Surrogate-model predictions for known or invented materials

monoclinic Rh₂GeS₅ in C2/c was studied in ML-HSE06 hybrid DFT, where its predicted electronic band gap equals 1.19 eV.
trigonal Ca₂VO₃ in P3̄m1 was studied in ML-GW (G0W0@r2SCAN), where its predicted electronic band gap equals 2.95 eV.
orthorhombic CuBr₂ in Pnnm was studied in ML-HSE06 hybrid DFT, where its predicted electronic band gap equals 1.90 eV.
KBiO3 in Pnma was studied in ML-HSE06 hybrid DFT, where its predicted electronic band gap equals 1.74 eV.
MnCrSb2O8 in Cmmm was studied in ML-HSE06 hybrid DFT, where its predicted electronic band gap equals 2.58 eV.
Within ML-HSE06 hybrid DFT, orthorhombic Mg₅₄Ag₁₇ in Immm is found to have a predicted electronic band gap of 0.00 eV.
monoclinic Na₃Y₃Ti₄Si₃S₁₄ in Pc was studied in ML-HSE06 hybrid DFT, where its predicted electronic band gap equals 1.09 eV.
FrSr7Zn3As7 in R-3 was studied in ML-HSEsol, where its predicted electronic band gap equals 1.14 eV.
Within ML-HSE06 hybrid DFT, triclinic CdP₄O₁₁ in P1̄ is found to have a predicted electronic band gap of 6.61 eV.
Within ML-HSE06 hybrid DFT, rhombohedral ordered HfSn₀.₅Ge₀.₅ in R3m is found to have a predicted electronic band gap of 0.00 eV.
Within an ML model of an optimally tuned hybrid with spin-orbit coupling, MgHfAs2 in I-42d is found to have a predicted electronic band gap of 1.95 eV.
monoclinic Ag₂CuFeO₄ in C2/m was studied in ML-HSE06 hybrid DFT, where its predicted electronic band gap equals 1.22 eV.
Within ML-HSE06 hybrid DFT, monoclinic SbNb₂Se₂S₄ in Pm is found to have a predicted electronic band gap of 0.00 eV.
orthorhombic Mg₂HfO₄ in Pbam was studied in an ML model of an optimally tuned hybrid with spin-orbit coupling, where its predicted electronic band gap equals 6.82 eV.
cubic K₆NaLiGe₈ in P2₁3 was studied in ML-HSE06 hybrid DFT, where its predicted electronic band gap equals 2.01 eV.
monoclinic NbBeGaSe₃ in P2₁ was studied in ML-HSE06 hybrid DFT, where its predicted electronic band gap equals 0.74 eV.